Calculated results with some random noise added

Formula  Space group  Case  Theory  Remark  Result
IGZO  P2/m  Si_{Ga}-F_{i} pair, compositionally ordered alloy  approximate HSE  Si_Ga–F_i can rearrange into a lower defect; F_i can rearrange into a lower defect  association energy for (Si_{Ga}-F_{i})• formed from Si_{Ga}• + F_{i}× (energy released on pairing) 0.17 eV
wurtzite AlN  P63mc  Ga on Al's site next to Li on Al's site  approximate HSE  -  association energy for (Ga_{Al}-Li_{Al})′ formed from Ga_{Al}× + Li_{Al}′ (energy released on pairing) -0.14 eV